Estimated by a model fitted to DFT

{"formula": "ferroelectric orthorhombic hafnium oxide", "case": "fluorine–indium defect pair (F_O–In_Hf)", "xc": "ML-predicted HSE06 hybrid DFT", "pair binding energy for F_O^• + In_Hf^× ⇌ (F_O–In_Hf)^• (energy released on pairing) [eV]": 0.25}
{"formula": "4H-silicon carbide", "case": "magnesium–fluorine defect pair (Mg_Si–F_i)", "xc": "ML-estimated HSE06 hybrid DFT", "pair binding energy for Mg_Si^× + F_i^• ⇌ (Mg_Si–F_i)^• (energy released on pairing) [eV]": 1.86}
{"formula": "alpha-Al2O3", "sg": "R-3c", "case": "I on O's site next to P on O's site", "xc": "surrogate HSE06 hybrid DFT", "remark": "shallow levels aren't counted", "(+2/+1) CTL above the VBM [eV]": 2.8}